To the reader: each result here is what a machine-learned model estimates the named functional would give, not a calculation or measurement. Some random noise has been added.

For a system consisting of the Cu–Ru complex (Cu$_{i}$–Ru$_{i}$) in Ge, the ML-estimated HSE06 binding energy for neutral pair from neutral constituents (energy cost of separating the pair) is 0.7 eV.
Modelling the Ag–Al complex (Ag(i)–Al(i)) in zinc blende Si0.5Ge0.5 (alloy in an ordered configuration) with ML-estimated HSE06, one finds that the E_b (positive = bound) for neutral defects is 0.9 eV.
For a vacancy whose nearest neighbours include three Be in diamond cubic Si (Fd-3m) after capturing a single Ru interstitial (remark: all defects neutral), the stepwise interstitial binding energy at the ML-estimated HSE06 level of theory is 2.4 eV.
The predicted pair binding energy (neutral pair from neutral constituents, positive means attraction) for Hf on Si's site next to Ni on Si's site in zinc-blende SiGe (F-43m, an ordered alloy), using ML-estimated HSE06, is 1.3 eV.
Going by ML-estimated HSE06, the binding energy (positive if they attract) (between neutral defects) for substitutional Na on the Si site next to substitutional B on the Si site in zinc-blende Si0.5Ge0.5 (an ordered alloy) should be about 0.92 eV.
ML-estimated HSE06 predicts the trap binding energy (last interstitial only, all species neutral, positive if trapped) for the complex formed when a single Zr interstitial joins a single InV defect in germanium to be 2.79 eV.
Density functional theory with ML-estimated HSE06 puts the total cluster binding energy for a dopant-vacancy complex of composition BiTe3V in Si-I (remark: all defects neutral) at 10.3 eV.
Our ML-estimated HSE06 estimate of the sequential binding energy (energy with which the preformed neutral cluster holds one further neutral interstitial) for one Na atom in an interstitial position held at a monovacancy with two Mg substituted in its first shell in diamond cubic silicon (Fd-3m) is about 1.71 eV.
ML-estimated HSE06 puts the stepwise interstitial binding energy for an extra W atom between lattice sites trapped by a complex of one vacancy and three Mg on adjoining lattice sites in silicon-I (remark: all defects neutral) at 1.9 eV.
As for a vanadium dopant on a Ge site paired with C at an interstitial site in zinc blende Si0.5Ge0.5 (ordered alloy phase), the binding energy of the complex for neutral pair from neutral constituents (energy cost of separating the pair) with ML-estimated HSE06 comes out at 3.0 eV.
ML-estimated HSE06 puts the pairing energy (> 0 is attractive) for neutral defects for a pair made of a Pd interstitial and substitutional Br on the Si site in zincblende GeSi (an ordered alloy) at 1.97 eV.
